Values estimated by a neural network for real and hypothetical materials (not calculations):

tetragonal Ti$_5$GeAs$_2$ (space group I4/mcm), (101) face; ML-r2SCAN meta-GGA; r²SCAN ΔE$_{ads}$(H) -1.38 eV
Li4ZnTeO6 (space group P-1), temperature: 300; ML-r2SCAN meta-GGA; average lattice thermal conductivity κ$_L$ at room temperature without isotope scattering (Boltzmann transport equation, r2SCAN) 2.96 W/mK
Cs16CaC3I15 (space group C2221); ML-r²SCAN and HSE06; static k value 6.55
Y4Mg9Sc2Ga15 (space group P21/c); ML-r2SCAN meta-GGA; predicted VBM–CBM gap 0.00 eV
hexagonal MnPd$_2$Bi (space group P6$_3$/mmc); ML-r²SCAN+rVV10; enthalpy of formation -0.28 eV/atom
orthorhombic CuGaSeS (space group I2$_1$2$_1$2$_1$), point defect P$_\text{S}$; an ML model of the study of a defect (r²SCAN, against HSE06's band edges) (remark: further charges may be stable); defect formation energy for a midgap Fermi level, minimized over the allowed atomic chemical potentials 0.51 eV
tetragonal ZrTiAs (space group I4/mmm), (001) face; ML-r2SCAN meta-GGA; work function φ 2.82 eV
monoclinic BaPdPtGa$_3$ (space group P2/m); ML-r²SCAN, quasi-harmonic to first order; mean linear thermal expansion coefficient at room temperature from r2SCAN 14.5 ppm/°C